Estimated by a model fitted to DFT

{"formula": "polar orthorhombic HfO2", "case": "oxygen on the hafnium site next to a chromium atom at an interstitial site", "xc": "ML-predicted HSE06", "remark": "shallow levels aren't counted", "depth of the -3/-4 level below the CBM [eV]": 1.39}
{"formula": "germanium", "case": "Ga_Ge substitution beside a Ca atom occupying a Ge site", "xc": "ML-predicted HSE06", "association energy for Ca_Ge(0) + Ga_Ge(-1) + h⁺ → Ca_Ge–Ga_Ge(0) [eV]": 0.67}
{"formula": "Y3Al5O12", "sg": "Ia-3d", "case": "interstitial W diffusion, garnet, charge +3", "xc": "surrogate r2SCAN", "diffusion barrier [eV]": 1.5}
{"formula": "2H-MoS2", "sg": "P63/mmc", "case": "nearest-neighbor pair of a Ni interstitial and interstitial Co", "xc": "ML-estimated HSE06", "binding energy for E_F pinned at mid-gap [eV]": 0.01}